{"compound": "Hf₃Rh₅ in contact with Ga₂AsP(110)", "method": "ML-r2SCAN", "interface energy [J/m²]": 0.73}
{"compound": "Fe₂V₂O₇", "space_group": "No. 8", "method": "ML-r2SCAN+U and HSE06", "static dielectric constant": 17.9}
{"compound": "barium stannate/Pb₀.₅Sr₀.₅HfO₃ heterostructure, strained to LaInO₃ (001)", "method": "an ML model of a dielectric-dependent hybrid+SOC", "remark": "this method failed a lab check", "electron barrier from the first layer into the second [eV]": 2.53}
{"compound": "NbNi₂B₄", "space_group": "No. 71", "method": "ML-r2SCAN", "estimated band gap [eV]": 0.00}
{"compound": "a-Si₃₂.₉Mg₆.₃O₃₈.₃N₂₂.₅", "method": "ML-r2SCAN", "remark": "a learned potential made the glass", "estimated gap with tail states [eV]": 3.51}
{"compound": "W₂NiCu", "space_group": "No. 1", "system": "(-112) surface plane", "method": "ML-r2SCAN", "work function [eV]": 4.86}
{"compound": "LaMg₃Ni₈", "space_group": "No. 160", "method": "ML-r2SCAN", "bulk modulus [GPa]": 126}
{"compound": "Ca₃Zn₃Sb₄", "space_group": "No. 220", "method": "ML-r2SCAN", "estimated band gap [eV]": 0.53}
{"compound": "La₄Ni", "space_group": "No. 11", "method": "ML-r2SCAN+rVV10", "plasma frequency [eV]": 2.12}
{"compound": "yttrium monoselenide in contact with cadmium selenide (0001)", "method": "ML-r2SCAN with HSE06 band edges", "remark": "this method failed a lab check", "electron barrier [eV]": -0.35}
{"compound": "Be₄P₆N₁₂S", "space_group": "No. 217", "system": "S on the Be site (S_Be)", "method": "ML-HSE06", "remark": "further charges may be stable", "transition level above valence band (+1/0) [eV]": 2.03}
{"compound": "amorphous P0.74La0.19Zr0.07O2.275", "method": "ML-r2SCAN+rVV10", "remark": "a learned potential made the glass", "Young's modulus [GPa]": 55}